Machine-learning estimates, not calculations

Within surrogate HSE06, interstitial Fe immediately neighbouring C on the N sublattice in β-Si3N4 (P63/m) (remark: shallow levels aren't counted) is found to have a +1/0 level relative to the VBM of 2.02 eV.